* Na3AsO3Se in R3c: ML-r2SCAN low-frequency dielectric constant 6.6
* CuAlTeSe in I2_12_12_1: ML-r2SCAN low-frequency dielectric constant 9.7